formula, symmetry, case, functional, result
orthorhombic Rh₃Sb, Pmmn, -, ML-r2SCAN, interband ε2 (3 eV) 15
monoclinic GdAc₁₅O₂₄, C2, -, ML-r2SCAN and HSE06, largest longitudinal e 0.1 C/m²
rhombohedral Ti₂NTe, R3̄m, -, ML-r2SCAN, least unscreened plasma energy over polarisations 2.8 eV
triclinic BiSb₃₁O₄₈, P1, at 300 K, ML-r2SCAN, frequency below which heat is carried (50%) 27 cm-1